Compound, Space group, System, Functional, Remark, Result
Mn4CNS2, P-3m1, -, ML-DFT-r2SCAN, -, volume 12.9 Å³/atom
LiGdPdSn, F-43m, -, ML-DFT-r2SCAN, -, distance to the next conduction band of its spin 0.62 eV
RbSrTeBr, R3m, -, ML-r2SCAN+rVV10 shifted to the HSE06 gap, -, efficiency of an ideal solar cell 0.5 μm thick by direct absorption 1.0 %
Li2CrO2, P-3m1, -, ML-DFT-r2SCAN, -, magnon bandwidth 89 meV
GdY15O24, C2, at 300 K, ML-DFT-r2SCAN, -, isochoric heat capacity 2.24 MJ/(m³ K)
Rb2Ca6Mo10Cl5O25, I4mm, -, ML-r2SCAN+U+rVV10 shifted to the HSE06 gap, -, birefringence at 589 nm 0.36
La4Al3RhO12, P212121, -, ML-HSE06+D3, -, density 6.88 g/cm³
FeAlGe2, P42/mnm, -, ML-DFT-r2SCAN, -, lead of parallel spins over the best other order -9 meV per magnetic atom
D03 Fe3Si(100)/tetragonal TeO2(101) interface, -, -, ML-r2SCAN+rVV10 with HSE06 band edges, this method failed a lab check, hole barrier 2.39 eV
AgSr2AlS4, P21/m, -, ML-r2SCAN+rVV10 shifted to the HSE06 gap, -, Abbe number 18.4
CsMgRhF6, Imma, -, ML-r2SCAN shifted to the HSE06 gap, -, refractive index at 589 nm (along c) 1.56
As2CoO3(SO4), Pbcm, (010)-oriented surface, ML-r2SCAN+U+rVV10, -, filled surface states above valence top 0.176 eV
SrFeSi2Mo5Au, P-6m2, -, ML-DFT-r2SCAN, -, interband ε2 (1.25 eV) 35.0
Sr6Y4Al20Zn5Fe5, Pmmn, -, ML-DFT-r2SCAN, -, permittivity at 633 nm (ε1) 0.8
Li2LaIO6, R3, -, ML-DFT-r2SCAN, -, formation energy with spin-orbit coupling -1.92 eV/atom
Ca2CdWO6, R3, -, ML-r2SCAN+U shifted to the HSE06 gap, -, birefringence at long wavelengths 0.029